germanium [Fd-3m, cubic], substitutional Sb; ML-r²SCAN with HSE06 band edges (remark: further charges may be stable); transition level above valence band (+1/0) 0.90 eV
AgAl9P4Se8 [C2], Al on Ag's site; ML-DD-RSH-CAM (remark: further charges may be stable); transition level above valence band (+1/0) 2.01 eV
CaBaGe [Pnma, orthorhombic], In-for-Ca substitution; ML-HSE06 (remark: further charges may be stable); transition level above valence band (+1/0) 0.48 eV
Na3YPtC3 [P4mm, tetragonal], Na interstitial; ML-r²SCAN with HSE06 band edges (remark: further charges may be stable); transition level above valence band (+1/0) 0.88 eV
SrP2 [P21/c, monoclinic], Sn-for-P substitution; ML-HSE06 (remark: further charges may be stable); transition level above valence band (+1/0) 0.28 eV
Bi2OS2 [P4/nmm], S vacancy; ML-HSE06 (remark: further charges may be stable); transition level above valence band (+1/0) 1.26 eV
CaMo2O7 [P21, monoclinic], N-for-O substitution; ML-r²SCAN with HSE06 band edges (remark: further charges may be stable); transition level above valence band (+1/0) 1.69 eV
Sr3Ti2O7 [I4/mmm, tetragonal], F-for-O substitution; ML-HSE06 (remark: further charges may be stable); transition level above valence band (+1/0) 3.45 eV
Sr20Te5As8P2 [P21/c, monoclinic], P vacancy; ML-DD-RSH-CAM (remark: further charges may be stable); transition level above valence band (+1/0) 1.89 eV
CdMgS2 [I-42d, tetragonal], S on the Cd site; ML-HSE06 (remark: further charges may be stable); transition level above valence band (+1/0) 0.94 eV
Cd3Se2O [Cc, monoclinic], Li-for-Cd substitution; ML-HSE06 (remark: further charges may be stable); transition level above valence band (+1/0) 0.11 eV
Ba6Dy2LuAg15Se6S12 [C2/m], Ba on Ag's site; ML-r²SCAN with HSE06 band edges (remark: further charges may be stable; 4f levels left out); transition level above valence band (+1/0) 1.91 eV